Surrogate-model predictions

At the surrogate r²SCAN+rVV10 level, In4Se3(010) covered by PbSe(100) shows a work of interfacial separation of 0.21 J/m^2.
At the surrogate r²SCAN+rVV10 level, hexagonal GaN(11-20) covered by Ar(110) shows a work of interfacial separation of 0.16 J/m^2.
According to surrogate r²SCAN+rVV10, AlGaAs2(100) [zincblende (110)] covered by ZrRu(110) (remark: this method failed a lab check: work of separation) has a work of interfacial separation of 2.73 J/m^2.
At the surrogate r²SCAN+rVV10 level, LiTl(100) covered by Y2BiO2(001) shows a work of interfacial separation of 1.79 J/m^2.
At the surrogate r²SCAN+rVV10 level, Pnma AlO2H(100) on Cm InGa3N4(010) [wurtzite (11-20)] shows a work of interfacial separation of 1.11 J/m^2.
At the surrogate r²SCAN+rVV10 level, Cs2SnCl6(110) covered by NiSi(111) (remark: this method failed a lab check: work of separation) shows a work of interfacial separation of 0.92 J/m^2.
At the surrogate r²SCAN+rVV10 level, FeNi(101) covered by TiB(001) shows a work of interfacial separation of 4.28 J/m^2.
At the surrogate r²SCAN+rVV10 level, TiIr3(111) covered by Pt(100) shows a work of interfacial separation of 4.97 J/m^2.